Approximate values from a learned model for materials that may not exist (not first-principles results).

- MgAu₂In₂ (P3̄m1): ML-r²SCAN fraction of daylight transmitted by a 10-nm-thick film 13 %
- Sr₃Mg₂Ge₄Ga₂ (P3̄m1): ML-r²SCAN fraction of daylight transmitted by a 10-nm-thick film 22 %
- NbMoTc₄ (F4̄3m): ML-r²SCAN fraction of daylight transmitted by a 10-nm-thick film 10 %
- Ga6Au5La (Immm): ML-r²SCAN fraction of daylight transmitted by a 10-nm-thick film 19 %
- SrNiZn (P6̄2m): ML-r²SCAN fraction of daylight transmitted by a 10-nm-thick film 30 %
- Ta₂Nb₃Mn₄ (P3̄m1): ML-r²SCAN fraction of daylight transmitted by a 10-nm-thick film 12 %
- La₂PdPt (R3m): ML-r2SCAN+rVV10 fraction of daylight transmitted by a 10-nm-thick film 36 %
- NbLa (Pmmn): ML-r²SCAN fraction of daylight transmitted by a 10-nm-thick film 18 %
- GeAu₆Mg₅ (Cmmm): ML-r²SCAN fraction of daylight transmitted by a 10-nm-thick film 20 %
- La6NiAs2 (P-62m): ML-r²SCAN fraction of daylight transmitted by a 10-nm-thick film 31 %
- LaCaMgAl (F4̄3m): ML-r²SCAN fraction of daylight transmitted by a 10-nm-thick film 20 %
- BaLa3Ag8 (P3m1): ML-r²SCAN fraction of daylight transmitted by a 10-nm-thick film 36 %
- IrPt15 (P-6m2): ML-r²SCAN fraction of daylight transmitted by a 10-nm-thick film 18 %
- Dy3CaN (Pm-3m): ML-r²SCAN fraction of daylight transmitted by a 10-nm-thick film 38 %
- Ba2MgAg3Ga4 (P-4m2): ML-r²SCAN fraction of daylight transmitted by a 10-nm-thick film 38 %
- Ce₈Bi₃BaSe₄ (R3̄m): ML-r2SCAN+rVV10 fraction of daylight transmitted by a 10-nm-thick film 46 %
- La₄OTi (C2/c): ML-r²SCAN fraction of daylight transmitted by a 10-nm-thick film 23 %
- Tm₂GaAs₂ (P4/nmm): ML-r²SCAN fraction of daylight transmitted by a 10-nm-thick film 35 %
- Ca₂NiInC (P4/mmm): ML-r²SCAN fraction of daylight transmitted by a 10-nm-thick film 39 %
- Ca2MnNi3O8 (Pmn21): ML-r2SCAN+U fraction of daylight transmitted by a 10-nm-thick film 69 %
- Sc₃Nb₃Rh₂ (P6̄2m): ML-r²SCAN fraction of daylight transmitted by a 10-nm-thick film 19 %
- AuBe (Cmcm): ML-r²SCAN fraction of daylight transmitted by a 10-nm-thick film 35 %
- Zr₄Zn₂N (Fd3̄m): ML-r2SCAN+rVV10 fraction of daylight transmitted by a 10-nm-thick film 24 %
- Al₅MoGa₆ (Immm): ML-r²SCAN fraction of daylight transmitted by a 10-nm-thick film 10 %
- BaPdAl₂ (Cmcm): ML-r²SCAN fraction of daylight transmitted by a 10-nm-thick film 45 %
- NbCuPd₂ (Pmmn): ML-r²SCAN fraction of daylight transmitted by a 10-nm-thick film 16 %
- Sc₃YAu₂ (Pmc2₁): ML-r²SCAN fraction of daylight transmitted by a 10-nm-thick film 32 %
- LiNiGa2 (Fm-3m): ML-r²SCAN fraction of daylight transmitted by a 10-nm-thick film 26 %
- Y2Ga2Al (P4/mbm): ML-r²SCAN fraction of daylight transmitted by a 10-nm-thick film 24 %
- Cr5BS4 (I4/m): ML-r²SCAN fraction of daylight transmitted by a 10-nm-thick film 37 %
- HfTiMn₂In₇Cu₁₀ (Fm3̄m): ML-r²SCAN fraction of daylight transmitted by a 10-nm-thick film 22 %
- Ca₃AgGa₂ (Cmmm): ML-r²SCAN fraction of daylight transmitted by a 10-nm-thick film 44 %